Machine-learning estimates, not calculations

When P63/mmc Mg(10-10) on P63/mmc Os(10-11) is calculated with surrogate r²SCAN+rVV10, the separation work is 3.48 J m⁻².